A fitted model's guesses (not calculations):

- K2S3(010) covered by Bi2Te3(0001): ML-r²SCAN+rVV10 with HSE06 band edges valence band offset of Bi2Te3 with respect to K2S3 -0.26 eV
- monoclinic BiVO4(11-1) covered by ε-GaSe(0001), coincidence cell 3: ML-r²SCAN+rVV10 with HSE06 band edges valence band offset of GaSe with respect to BiVO4 0.99 eV
- Cs2SnCl6(110) covered by YPtSb(110), coincidence cell 2: ML-r²SCAN+rVV10 with HSE06 band edges valence band offset of YPtSb with respect to Cs2SnCl6 3.86 eV
- AlSb(110) covered by Y2Si2O7(110): ML-r²SCAN+rVV10 with HSE06 band edges valence band offset of Y2Si2O7 with respect to AlSb -4.03 eV